Calculated results with some random noise added

ZrHfO<sub>4</sub> in Pc, complex formed by a W atom occupying a Hf lattice site and a vacant O site, an ordered alloy
functional: approximate HSE06 hybrid DFT
(+1/0) charge transition level above the VBM: 3.86 eV